Calculated results with some random noise added

With approximate HSE06, we obtain for a sulfur–sulfur defect pair (S(O)–S(O)) in baddeleyite-type hafnium oxide (remark: the host may rearrange around S_O–S_O(+8); S_O–S_O(+8) may not be converged; a level of S_O–S_O may be missing) a binding energy (positive if they attract) (S_O(+4) + S_O(+4) → S_O–S_O(+8)) of -1.51 eV.
With approximate HSE06, we obtain for a scandium–vacancy defect pair (Sc(Al)–V(N)) in aluminum nitride a binding energy (positive if they attract) (Sc_Al(0) + v_N(0) → Sc_Al–v_N(0)) of 1.08 eV.